Surrogate-model predictions

When C15 ScNi$_2$(100)/hexagonal AuSn(10$\bar{1}$1) is calculated with ML-estimated r2SCAN+rVV10, the work of separation (WoS) is 2.94 J/m². When Pnma SrH2(100) on I-42d CaGeN2(110) is calculated with ML-estimated r2SCAN+rVV10, the work of separation (WoS) is 1.3 J/m². When Cmc21 Cs2S3(110) on R-3m NaLuS2(10-14) is calculated with ML-estimated r2SCAN+rVV10, the work of separation (WoS) is 0.4 J/m². We ran ML-estimated r2SCAN+rVV10 on trigonal cadmium metaarsenate (10$\bar{1}$1)/tetragonal tin dioxide (100) and found that its work of separation (WoS) is 1.25 J/m². When D022 NbGa$_3$(101)/tetragonal tin dioxide (101) is calculated with ML-estimated r2SCAN+rVV10 (remark: this method failed a lab check: work of separation), the work of separation (WoS) is 2.19 J/m². When Pm-3m ScAl3(100) on I4/mmm Bi2O2Se(101) is calculated with ML-estimated r2SCAN+rVV10 (remark: this method failed a lab check: work of separation), the work of separation (WoS) is 1.28 J/m². When Pm-3m TbZn(110) on R-3m KTbS2(0001) is calculated with ML-estimated r2SCAN+rVV10 (remark: this method failed a lab check: work of separation), the work of separation (WoS) is 0.36 J/m². We ran ML-estimated r2SCAN+rVV10 on tetragonal V$_3$B$_2$(201)/tetragonal cadmium silicon arsenide (110) (remark: this method failed a lab check: work of separation) and found that its work of separation (WoS) is 2.26 J/m². When Im-3m Nb(100) on Pmn21 Ag3PS4(100) is calculated with ML-estimated r2SCAN+rVV10 (remark: this method failed a lab check: work of separation), the work of separation (WoS) is 3.65 J/m². When cubic YIr$_2$(100)/cubic YPt$_3$(110) is calculated with ML-estimated r2SCAN+rVV10, the work of separation (WoS) is 4.1 J/m². When aluminum(001) in contact with lithium chloride (110) is calculated with ML-estimated r2SCAN+rVV10 (remark: this method failed a lab check: a work of adhesion's change between two substrates), the interfacial cleavage energy is 0.26 J/m². We ran ML-estimated r2SCAN+rVV10 on pyrite-type palladium diantimonide (111)/hexagonal beryllium(0001) and found that its work of separation (WoS) is 2.36 J/m². We ran ML-estimated r2SCAN+rVV10 on tetragonal FeNi(100)/monoclinic bismuth vanadate (010) (remark: this method failed a lab check: work of separation) and found that its work of separation (WoS) is 2.06 J/m². When CuPd(110) on Ti-ended Ti3SiC2(0001) (312 MAX structure) is calculated with ML-estimated r2SCAN+rVV10 (remark: this method has passed no lab check, and failed one on pairs that react), the interfacial cleavage energy is 4.73 J/m². We ran ML-estimated r2SCAN+rVV10 on Ni(111) on MoB(112) (α-MoB structure) (remark: this method has passed no lab check, and failed one on pairs that react) and found that its interfacial cleavage energy is 4.46 J/m². We ran ML-estimated r2SCAN+rVV10 on CrB-type nickel monoboride (111)/cubic zinc selenide (110) (remark: this method failed a lab check: work of separation) and found that its work of separation (WoS) is 0.64 J/m². When rhombohedral gallium oxide (01$\bar{1}$2)/monoclinic lutetium niobate (010) is calculated with ML-estimated r2SCAN+rVV10, the work of separation (WoS) is 1.89 J/m². When antiperovskite Ti$_3$AlN(100)/tetragonal ditantalum boride (211) is calculated with ML-estimated r2SCAN+rVV10, the work of separation (WoS) is 3.98 J/m². When orthorhombic AuSn$_4$(001)/cubic indium phosphide (110) is calculated with ML-estimated r2SCAN+rVV10 (remark: this method failed a lab check: work of separation), the work of separation (WoS) is 0.89 J/m². When Pm-3m Ca3SnO(100) on Fm-3m RbBr(100) is calculated with ML-estimated r2SCAN+rVV10, the work of separation (WoS) is 0.38 J/m². We ran ML-estimated r2SCAN+rVV10 on Chevrel-phase Mo$_3$Te$_4$(11$\bar{2}$0)/orthorhombic YGe(001) and found that its work of separation (WoS) is 0.99 J/m². We ran ML-estimated r2SCAN+rVV10 on trigonal SrGeTeO$_6$(11$\bar{2}$0)/orthorhombic ruthenium diarsenide (010) and found that its work of separation (WoS) is 1.68 J/m². We ran ML-estimated r2SCAN+rVV10 on tetragonal Y$_2$BiO$_2$(001)/CrB-type nickel monoboride (110) and found that its work of separation (WoS) is 3.1 J/m². When Fm-3m NdS(100) on P42/mnm GeO2(100) is calculated with ML-estimated r2SCAN+rVV10 (remark: this method failed a lab check: work of separation), the work of separation (WoS) is 1.52 J/m². When Pm-3m TiRe(110) on P3121 B2O3(01-11) is calculated with ML-estimated r2SCAN+rVV10 (remark: this method failed a lab check: work of separation), the work of separation (WoS) is 1.17 J/m². We ran ML-estimated r2SCAN+rVV10 on Pm-3m Ca3SnO(110) on F-43m InSb(110) and found that its work of separation (WoS) is 1.3 J/m². We ran ML-estimated r2SCAN+rVV10 on cerium(111) in contact with calcium titanate (001) (remark: this method failed a lab check: a work of adhesion's change between two substrates) and found that its interfacial cleavage energy is 1.79 J/m². When tetragonal titanium trialuminide (001)/cubic copper niobium sulfide (100) is calculated with ML-estimated r2SCAN+rVV10 (remark: this method failed a lab check: work of separation), the work of separation (WoS) is 1.82 J/m². When Au(001) on PbWO4(001) (scheelite structure) is calculated with ML-estimated r2SCAN+rVV10 (remark: this method failed a lab check: a work of adhesion's change between two substrates), the interfacial cleavage energy is 0.59 J/m². When I4/mmm TiAl3(001) on Fm-3m TiC(100) is calculated with ML-estimated r2SCAN+rVV10, the work of separation (WoS) is 2.91 J/m². We ran ML-estimated r2SCAN+rVV10 on cubic YbHg(111)/trigonal calcium metaantimonate (11$\bar{2}$0) (remark: this method failed a lab check: work of separation) and found that its work of separation (WoS) is 2.76 J/m². When Fm-3m CaS(100) on Fm-3m CaF2(111) is calculated with ML-estimated r2SCAN+rVV10, the work of separation (WoS) is 0.42 J/m².